ML estimates for materials that may not exist (not simulated directly).

When a (100)-oriented surface of Nb<sub>3</sub>SrF<sub>9</sub> [P-1] (from the bulk band edges) is calculated with ML-DFT (r2SCAN), the ionization potential is 4.68 eV.
We ran ML-DFT (r2SCAN) on a (10-2)-oriented surface of SrC<sub>2</sub>S<sub>4</sub> [P2<sub>1</sub>/c] (from the bulk band edges) and found that its ionization potential is 5.88 eV.
We ran ML-DFT (r2SCAN) on the (101) surface of KBaZnInO4 [I-4] (from the bulk band edges) and found that its ionization potential is 4.13 eV.
When a (0001)-oriented surface of Au<sub>4</sub>RbCs<sub>3</sub> [P-3m1] (from the bulk band edges) is calculated with ML-hybrid DFT (HSE06), the ionization potential is 2.93 eV.
When a (112)-oriented surface of MnNaRb<sub>2</sub>O<sub>4</sub> [Fddd] (from the bulk band edges) is calculated with ML-hybrid DFT (HSE06), the ionization potential is 5.44 eV.
When the (0001) surface of SrPtO3 [P63mc] (from the bulk band edges) is calculated with ML-DFT (r2SCAN), the ionization potential is 3.97 eV.
When the (101) surface of CdSiP2 [I-42d] (from the bulk band edges) is calculated with ML-DFT (r2SCAN), the ionization potential is 5.00 eV.
When a (10-11)-oriented surface of GaSr<sub>6</sub>P<sub>5</sub> [P6<sub>3</sub>/mcm] (from the bulk band edges) is calculated with ML-DFT (r2SCAN), the ionization potential is 2.94 eV.
We ran ML-hybrid DFT (HSE06) on a (100)-oriented surface of strontium titanate (SrTiO<sub>3</sub>) [Amm2] (from the bulk band edges) and found that its ionization potential is 6.02 eV.
When a (10-10)-oriented surface of InFeLa<sub>3</sub>S<sub>7</sub> [P6<sub>3</sub>] (from the bulk band edges) is calculated with ML-DFT (r2SCAN), the ionization potential is 4.83 eV.
We ran ML-hybrid DFT (HSE06) on a (010)-oriented surface of RbHS<sub>2</sub>O<sub>7</sub> [P2<sub>1</sub>/c] (from the bulk band edges) and found that its ionization potential is 9.07 eV.
We ran ML-DFT (r2SCAN) on the (10-17) surface of YAlN2 [R-3m] (from the bulk band edges) and found that its ionization potential is 3.27 eV.
We ran ML-DFT (r2SCAN) on the (010) surface of MgGa2SiN4 [Pmn21] (from the bulk band edges) and found that its ionization potential is 5.68 eV.
When the (010) surface of Ba2Sc2O5 [Pbam] (from the bulk band edges) is calculated with ML-r2SCAN+rVV10, the ionization potential is 3.97 eV.
When a (011)-oriented surface of potassium monophosphide (KP) [P2<sub>1</sub>2<sub>1</sub>2<sub>1</sub>] (from the bulk band edges) is calculated with ML-r2SCAN+rVV10, the ionization potential is 1.92 eV.
We ran ML-hybrid DFT (HSE06) on a (112)-oriented surface of Al<sub>3</sub>GaSb<sub>2</sub>As<sub>2</sub> [P-4m2] (from the bulk band edges) and found that its ionization potential is 5.18 eV.
We ran ML-r2SCAN+rVV10 on a (010)-oriented surface of beta-K2SO4-type cesium tetrachlorozincate (from the bulk band edges) and found that its ionization potential is 7.31 eV.
When a (010)-oriented surface of Ra<sub>2</sub>GeCO<sub>6</sub> [P-1] (from the bulk band edges) is calculated with ML-DFT (r2SCAN), the ionization potential is 5.40 eV.
We ran ML-DFT (r2SCAN) on a (001)-oriented surface of molybdenum dibromide dioxide (MoO<sub>2</sub>Br<sub>2</sub>) [Cm] (from the bulk band edges) and found that its ionization potential is 7.14 eV.
When a (001)-oriented surface of tristrontium silicate (Sr<sub>3</sub>SiO<sub>5</sub>) [P4/ncc] (from the bulk band edges) is calculated with ML-hybrid DFT (HSE06), the ionization potential is 3.38 eV.
When a (01-1)-oriented surface of Ni<sub>3</sub>B<sub>3</sub>Mo<sub>2</sub>F<sub>23</sub> [P1] (from the bulk band edges) is calculated with ML-r2SCAN+U, the ionization potential is 8.33 eV.
When the (110) surface of RbAu [Pm-3m] (from the bulk band edges) is calculated with ML-DFT (r2SCAN), the ionization potential is 3.04 eV.
We ran ML-r2SCAN+U on a (3-1-21)-oriented surface of SnMg<sub>2</sub>GeO<sub>6</sub> [R-3] (from the bulk band edges) and found that its ionization potential is 7.73 eV.
We ran ML-DFT (r2SCAN) on a (100)-oriented surface of strontium hafnate (SrHfO<sub>3</sub>) [P-1] (from the bulk band edges) and found that its ionization potential is 5.60 eV.
We ran ML-hybrid DFT (HSE06) on a (101)-oriented surface of cesium molybdate (Cs<sub>2</sub>MoO<sub>4</sub>) [Pnma] (from the bulk band edges) and found that its ionization potential is 7.15 eV.
When a (110)-oriented surface of zirconia (ZrO<sub>2</sub>) [Fm-3m] (from the bulk band edges) is calculated with ML-DFT (r2SCAN), the ionization potential is 5.93 eV.
When a (100)-oriented surface of C<sub>3</sub>H<sub>6</sub>LiO<sub>7</sub>P [P-1] (from the bulk band edges) is calculated with ML-hybrid DFT (HSE06), the ionization potential is 7.36 eV.
We ran ML-r2SCAN+rVV10 on a (101)-oriented surface of calcium hafnate (CaHfO<sub>3</sub>) [P4<sub>2</sub>mc] (from the bulk band edges) and found that its ionization potential is 6.15 eV.
We ran ML-DFT (r2SCAN) on a (10-1)-oriented surface of AmYAsPO<sub>8</sub> [C2/c] (from the bulk band edges) and found that its ionization potential is 5.68 eV.
We ran ML-hybrid DFT (HSE06) on the (001) surface of Ag2ZnGeS4 [I-42m] (from the bulk band edges) and found that its ionization potential is 5.44 eV.
When the (10-12) surface of Bi4Tl2S9 [P-3c1] (from the bulk band edges) is calculated with ML-hybrid DFT (HSE06), the ionization potential is 5.48 eV.
When a (111)-oriented surface of MnBaK<sub>2</sub>O<sub>4</sub> [Fddd] (from the bulk band edges) is calculated with ML-hybrid DFT (HSE06), the ionization potential is 3.55 eV.